KPt2Se3 (space group P-3m1, trigonal) by ML-r²SCAN shifted to the HSE06 gap => refractive index at long wavelengths 3.1
SrCa2Y6O12 (space group P-6, hexagonal) by ML-r²SCAN shifted to the HSE06 gap => refractive index at long wavelengths 1.9
Sr3W3Se8S4 (space group I4_1/a, tetragonal) by ML-r²SCAN+rVV10 shifted to the HSE06 gap => refractive index at long wavelengths 2.7
NaBa3Nd3Si6O20 (space group Ama2) by ML-r²SCAN shifted to the HSE06 gap => refractive index at long wavelengths 1.7
SrThP2Se8 (space group P42/mbc) by ML-r²SCAN+rVV10 shifted to the HSE06 gap => refractive index at long wavelengths 2.5
Ba5Cl2F8 (space group C2, monoclinic) by ML-r²SCAN shifted to the HSE06 gap + spin-orbit coupling => refractive index at long wavelengths 1.6
SrVO3 (space group Cmcm, orthorhombic) by ML-r²SCAN+U shifted to the HSE06 gap => refractive index at long wavelengths 1.8
Sr2HfSnO6 (space group Fm-3m, cubic) by ML-r²SCAN shifted to the HSE06 gap => refractive index at long wavelengths 1.9
Ti4SnO10 (space group P-1, triclinic) by ML-r²SCAN shifted to the HSE06 gap => refractive index at long wavelengths 2.3
Sr6MoAs2O15 (space group Amm2, orthorhombic) by ML-r²SCAN shifted to the HSE06 gap => refractive index at long wavelengths 1.8
RaNiF4 (space group Cmc2_1, orthorhombic) by ML-r²SCAN+U shifted to the HSE06 gap => refractive index at long wavelengths 1.57
RbFe(SO4)2 (space group P-1, triclinic) by ML-r²SCAN+U shifted to the HSE06 gap => refractive index at long wavelengths 1.7
C11H14N2OS (space group P-1, triclinic) by ML-r²SCAN+rVV10 shifted to the HSE06 gap => refractive index at long wavelengths 1.8
CsKSiSeS2 (space group C2/m, monoclinic) by ML-r²SCAN+rVV10 shifted to the HSE06 gap => refractive index at long wavelengths 1.9
LiClO3 (space group R3m, rhombohedral) by ML-r²SCAN shifted to the HSE06 gap + spin-orbit coupling => refractive index at long wavelengths 1.6
Y2MgSnO6 (space group Fdd2, orthorhombic) by ML-r²SCAN shifted to the HSE06 gap => refractive index at long wavelengths 1.9
CsCoGaRuO6 (space group C222_1, orthorhombic) by ML-r²SCAN+rVV10 shifted to the HSE06 gap => refractive index at long wavelengths 2.2
BiGaO3 (space group P-4) by ML-r²SCAN+U shifted to the HSE06 gap => refractive index at long wavelengths 2.1
Na2CuAlF7 (space group C2/c, monoclinic) by ML-r²SCAN shifted to the HSE06 gap => refractive index at long wavelengths 1.38
Cd4TeSe2S (space group I-42m) by ML-r²SCAN+rVV10 shifted to the HSE06 gap => refractive index at long wavelengths 2.5
MnGa2Se3S (space group P1, triclinic) by ML-r²SCAN+rVV10 shifted to the HSE06 gap => refractive index at long wavelengths 2.5
SrWS4 (space group P2_1/c, monoclinic) by ML-r²SCAN+rVV10 shifted to the HSE06 gap => refractive index at long wavelengths 2.5
GdSc2IF8 (space group P2_1/c, monoclinic) by ML-r²SCAN shifted to the HSE06 gap => refractive index at long wavelengths 1.7
CsAgHgF6 (space group P312, trigonal) by ML-r²SCAN shifted to the HSE06 gap => refractive index at long wavelengths 1.6
SrFeF4 (space group I4/mcm, tetragonal) by ML-r²SCAN+U shifted to the HSE06 gap => refractive index at long wavelengths 1.50
PbWSiN4 (space group P63) by ML-r²SCAN shifted to the HSE06 gap => refractive index at long wavelengths 2.5
K3Mg2PaSe6 (space group C2/m) by ML-r²SCAN shifted to the HSE06 gap => refractive index at long wavelengths 2.2
CoS4O12 (space group P-1, triclinic) by ML-r²SCAN+U shifted to the HSE06 gap => refractive index at long wavelengths 1.6
Li4ZnFeGe2S8 (space group Amm2, orthorhombic) by ML-r²SCAN shifted to the HSE06 gap => refractive index at long wavelengths 2.1
Ni2MoWO8 (space group Imma, orthorhombic) by ML-r²SCAN+U+rVV10 shifted to the HSE06 gap => refractive index at long wavelengths 2.2
NaKTeO4 (space group Ama2, orthorhombic) by ML-r²SCAN shifted to the HSE06 gap => refractive index at long wavelengths 1.6
scheelite-type NaBiMo2O8 (space group I-4, tetragonal) by ML-r²SCAN shifted to the HSE06 gap => refractive index at long wavelengths 2.3